Machine-learning estimates, not calculations

According to surrogate r2SCAN+rVV10, tetragonal LaOCl(001)/rhombohedral LiRhO₂(101̄4) has a work of separation of 0.53 J/m².
According to surrogate r2SCAN+rVV10, Pt(001) on Mg-ended KMgF3(001) (cubic perovskite structure) (remark: this method failed a lab check: a work of adhesion's change between two substrates) has a work of separation of 0.55 J/m².
According to surrogate r2SCAN+rVV10, hexagonal LaCu₂(101̄1)/cubic ScPd₃(110) has a work of separation of 3.41 J/m².
According to surrogate r2SCAN+rVV10, tetragonal AgGaS₂(101)/cubic TiPtSn(110) has a work of separation of 1.69 J/m².
At the surrogate r2SCAN+rVV10 level, cubic AgBr(100)/rhombohedral CuInO₂(112̄0) shows a work of separation of 0.8 J/m².
At the surrogate r2SCAN+rVV10 level, monoclinic TiO(201)/tetragonal V₃B₂(201) shows a work of separation of 3.33 J/m².
According to surrogate r2SCAN+rVV10, bcc Na(110)/cubic AlSb(100) (remark: this method failed a lab check: work of separation) has a work of separation of 0.97 J/m².
According to surrogate r2SCAN+rVV10, Re(0001) on NaCl(110) (rock salt structure) (remark: this method failed a lab check: a work of adhesion's change between two substrates) has a work of separation of 0.54 J/m².
According to surrogate r2SCAN+rVV10, Fm-3m Cu(111) on P6/mmm NbB2(11-20) has a work of separation of 3.42 J/m².
At the surrogate r2SCAN+rVV10 level, orthorhombic K₂S₃(010)/cubic KBr(100) shows a work of separation of 0.3 J/m².
At the surrogate r2SCAN+rVV10 level, tetragonal FePt(001)/hexagonal TlInS₂(101̄0) (remark: this method failed a lab check: work of separation) shows a work of separation of 1.82 J/m².
At the surrogate r2SCAN+rVV10 level, Fm-3m TiC(100) on Pm-3m YPt3(100) shows a work of separation of 3.22 J/m².
According to surrogate r2SCAN+rVV10, fluorite ThO₂(111)/hexagonal ScAl₃C₃(0001) has a work of separation of 1.17 J/m².
At the surrogate r2SCAN+rVV10 level, I41/amd YPO4(100) on Fm-3m SrF2(111) shows a work of separation of 1.05 J/m².
According to surrogate r2SCAN+rVV10, trigonal Ta₂C(101̄0)/cubic InP(100) (remark: this method failed a lab check: work of separation) has a work of separation of 3.4 J/m².
At the surrogate r2SCAN+rVV10 level, I4/mmm La2BiO2(103) on P3121 Te(10-10) (remark: this method failed a lab check: work of separation) shows a work of separation of 0.66 J/m².